A fitted model's guesses for possibly hypothetical materials.

* monoclinic BBaLiSnO$_6$ (Pc, #7): ML-r2SCAN+U and HSE06 maximum thickness-shear electromechanical coupling coefficient k² 3.8 %
* triclinic SrCaMnSnO$_6$ (P1, #1): ML-r2SCAN+U and HSE06 maximum thickness-shear electromechanical coupling coefficient k² 0.4 %
* rhombohedral LaAl$_3$(BO$_3$)$_4$ (R32, #155): ML-DFT (r2SCAN) maximum thickness-shear electromechanical coupling coefficient k² 12.5 %
* ScAlTeO6 (P42nm): ML-DFT (r2SCAN) maximum thickness-shear electromechanical coupling coefficient k² 0.4 %
* cubic Li$_3$(SO$_4$)F (P$\bar{4}$3m, #215): ML-DFT (r2SCAN) maximum thickness-shear electromechanical coupling coefficient k² 4.9 %
* tetragonal Zn$_3$MnAl$_8$S$_{16}$ (P$\bar{4}$m2, #115): ML-r2SCAN+U and HSE06 maximum thickness-shear electromechanical coupling coefficient k² 0.1 %
* monoclinic CaTh$_2$CuAs$_3$Te (C2, #5): ML-DFT (r2SCAN) maximum thickness-shear electromechanical coupling coefficient k² 1.7 %
* tetragonal DySc(AsO$_4$)$_2$ (I$\bar{4}$m2, #119): ML-DFT (r2SCAN) maximum thickness-shear electromechanical coupling coefficient k² 1.1 %
* Zn3CuFe8O16 (P-4m2): ML-r2SCAN+U and HSE06 maximum thickness-shear electromechanical coupling coefficient k² 0.0 %
* monoclinic CaAl$_2$Te$_2$Se$_2$ (C2, #5): ML-r2SCAN+rVV10 and r2SCAN maximum thickness-shear electromechanical coupling coefficient k² 14.7 %
* MgTl2Te4 (I-4): ML-r2SCAN+rVV10 and r2SCAN maximum thickness-shear electromechanical coupling coefficient k² 1.5 %
* BiScS3 (R3m): ML-r2SCAN+rVV10 and r2SCAN maximum thickness-shear electromechanical coupling coefficient k² 10.2 %
* tetragonal Ba$_2$SrCaH$_4$Cl$_4$ (P$\bar{4}$n2, #118): ML-DFT (r2SCAN) maximum thickness-shear electromechanical coupling coefficient k² 0.4 %
* triclinic BaMgIn$_2$Te$_6$ (P1, #1): ML-r2SCAN+rVV10 and r2SCAN maximum thickness-shear electromechanical coupling coefficient k² 10.6 %
* MnHgCd2S4 (I-42m): ML-DFT (r2SCAN) maximum thickness-shear electromechanical coupling coefficient k² 5.4 %
* Y(LiPtO2)3 (R3m): ML-DFT (r2SCAN) maximum thickness-shear electromechanical coupling coefficient k² 1.5 %